ML estimates for real and hypothetical materials (not simulated directly).

Calculations on K5La4Si4O16F (space group I-4) with ML-r2SCAN yield a largest thickness coupling k2 of 0.03 %.

Calculations on cubic Os3SnO8 (space group P-43m, #215) with ML-r2SCAN yield a largest thickness coupling k2 of 0.45 %.

With ML-r2SCAN+rVV10 and r2SCAN, we obtain for SnH5C2PO3 (space group Cc) a largest thickness coupling k2 of 12.61 %.

With ML-r2SCAN, we obtain for rhombohedral Nb3Co(PO4)6 (space group R3, #146) a largest thickness coupling k2 of 0.30 %.

With ML-r2SCAN+U and HSE06, we obtain for monoclinic BaV2O6 (space group Cm, #8) a largest thickness coupling k2 of 9.00 %.

With ML-r2SCAN, we obtain for orthorhombic B5As2PS3 (space group Pmm2, #25) a largest thickness coupling k2 of 0.46 %.

Calculations on orthorhombic KNb2PS10 (space group Pca2_1, #29) with ML-r2SCAN+rVV10 and r2SCAN yield a largest thickness coupling k2 of 2.15 %.

Calculations on tetragonal Ba3FeTaO7 (space group I4mm, #107) with ML-r2SCAN+U and HSE06 yield a largest thickness coupling k2 of 9.56 %.

Calculations on trigonal Na2ZrF6 (space group P321, #150) with ML-r2SCAN yield a largest thickness coupling k2 of 0.19 %.

Calculations on langasite-type Sr3Ga3TaSi2O14 with ML-r2SCAN yield a largest thickness coupling k2 of 0.89 %.

With ML-r2SCAN, we obtain for tetragonal CaZr(SbO4)2 (space group I-4m2, #119) a largest thickness coupling k2 of 0.15 %.

Calculations on orthorhombic LiZnSiO3(OH) (space group P2_12_12_1, #19) with ML-r2SCAN yield a largest thickness coupling k2 of 0.28 %.

With ML-r2SCAN, we obtain for Mg2Al2S5 (space group P21) a largest thickness coupling k2 of 1.54 %.

Calculations on rhombohedral ZnAlSbS (space group R3m, #160) with ML-r2SCAN+rVV10 and r2SCAN yield a largest thickness coupling k2 of 0.57 %.

With ML-r2SCAN+rVV10 and r2SCAN, we obtain for orthorhombic Ba2LaAlSe5 (space group Cmc2_1, #36) a largest thickness coupling k2 of 0.37 %.

Calculations on monoclinic BeAlVSiO6 (space group P2, #3) with ML-r2SCAN+U and HSE06 yield a largest thickness coupling k2 of 0.29 %.

With ML-r2SCAN, we obtain for MgZnGe2As4 (space group I-4) a largest thickness coupling k2 of 0.00 %.

Calculations on åkermanite-type Ba2MnGe2O7 with ML-r2SCAN+U and HSE06 yield a largest thickness coupling k2 of 0.00 %.

With ML-r2SCAN, we obtain for trigonal K3V5O14 (space group P31m, #157) a largest thickness coupling k2 of 12.41 %.

With ML-r2SCAN, we obtain for rhombohedral Y2Mg2ZrSc2O10 (space group R3, #146) a largest thickness coupling k2 of 0.42 %.

With ML-r2SCAN+U and HSE06, we obtain for rhombohedral ScIn2NdO6 (space group R3, #146) a largest thickness coupling k2 of 2.42 %.

With ML-r2SCAN, we obtain for Be2SnSiP4 (space group I-4) a largest thickness coupling k2 of 0.01 %.

With ML-r2SCAN, we obtain for trigonal Sr3Al3TaSn2O14 (space group P321, #150) a largest thickness coupling k2 of 0.99 %.

Calculations on orthorhombic Sr2LaInSe5 (space group Cmc2_1, #36) with ML-r2SCAN+rVV10 and r2SCAN yield a largest thickness coupling k2 of 1.50 %.